Estimated by a model fitted to DFT

A-lanthanum(III) oxide, O vacancy complexed with a substitutional S impurity at the O site / estimated DFT-HSE06 (remark: shallow levels aren't counted) / transition level above valence band (-2/-3) 5.3 eV
diamond cubic elemental silicon, substitutional Zn dopant complexed with a substitutional In dopant / ML-estimated DFT-HSE06 (remark: shallow levels aren't counted) / transition level above valence band (0/-1) 0.51 eV
orthorhombic hafnium dioxide (Pca21), substitutional Mn impurity at the Hf site complexed with a substitutional Ba impurity at the Hf site / estimated DFT-HSE06 (remark: shallow levels aren't counted) / transition level above valence band (+1/0) 1.07 eV
cubic dicopper oxide (Pn-3m), Cu vacancy complexed with a substitutional C impurity at the Cu site / surrogate DFT-HSE06 (remark: shallow levels aren't counted) / transition level above valence band (0/-1) 1.77 eV
zinc-blende indium(III) phosphide (F-43m), substitutional W impurity at the In site complexed with a substitutional O impurity at the P site / ML-DFT-HSE06 (remark: shallow levels aren't counted) / transition level above valence band (+1/0) 1.03 eV
4H-SiC (P63mc), Ag on C's site next to Ga on C's site / ML-DFT-HSE06 (remark: shallow levels aren't counted) / transition level above valence band (-2/-3) 2.81 eV
rhombohedral perovskite lanthanum aluminum oxide, substitutional Ga impurity at the O site complexed with a substitutional F impurity at the O site / estimated DFT-HSE06 (remark: shallow levels aren't counted) / transition level above valence band (+6/+4) 1.79 eV
h-boron nitride, substitutional W impurity at the B site complexed with a substitutional Ge impurity at the B site / ML-DFT-HSE06 (remark: shallow levels aren't counted) / transition level above valence band (0/-1) 4.51 eV